Er5Mn2As10Ir5Rh3 (space group I4/m) by ML-r2SCAN meta-GGA → intraband plasma frequency 2.22 eV
Pd4Ni12Cu3Zn9La4 (space group P-6) by ML-r2SCAN meta-GGA → intraband plasma frequency 2.83 eV
CoFe2CrP2 (space group Pmc21) by ML-r2SCAN meta-GGA → intraband plasma frequency 1.23 eV
Cu7Si2 (space group P-3m1) by ML-r2SCAN meta-GGA → intraband plasma frequency 7.38 eV
Ga2CoYb (space group Cmcm) by ML-r2SCAN meta-GGA → intraband plasma frequency 3.16 eV
RhMn2Li9 (space group Fm-3m) by ML-r2SCAN meta-GGA → r2SCAN plasma frequency 3.90 eV
SnPdCoHf (space group F-43m) by ML-r2SCAN meta-GGA → intraband plasma frequency 2.88 eV
Co3Si5Ni2 (space group R-3m) by ML-r2SCAN meta-GGA → intraband plasma frequency 4.84 eV
Y2IrSn (space group Amm2) by ML-r2SCAN meta-GGA → intraband plasma frequency 3.24 eV
Se3TaC4 (space group Cmmm) by ML-r2SCAN, from the Fermi surface → average plasma frequency 3.67 eV
Y2Co2RhB6 (space group Cmmm) by ML-r2SCAN meta-GGA → intraband plasma frequency 2.78 eV
BiTe2 (space group P-3m1) by ML-r2SCAN, from the Fermi surface → average plasma frequency 7.30 eV
Au2Ag3Ca3 (space group P-62m) by ML-r2SCAN meta-GGA → intraband plasma frequency 4.62 eV
BrPtGe (space group P213) by ML-r2SCAN meta-GGA → intraband plasma frequency 2.83 eV
FeMnTi2 (space group P4/mmm) by ML-r2SCAN meta-GGA → intraband plasma frequency 4.84 eV
Sn2Pt2Ba (space group P21/m) by ML-r2SCAN meta-GGA → intraband plasma frequency 4.05 eV